Properties predicted by machine learning for materials that may not exist

Within an ML model of the study of adsorption in HSE06 (starting from r²SCAN's structures), InTiHfN(10-12) surface [P-3m1] is found to have an adsorption energy E_ads of OH calculated with the HSE06 hybrid functional of -2.2 eV. Within ML-r²SCAN, SiGe(100) covered by LaRh2 is found to have an interfacial energy of -0.6 J/m².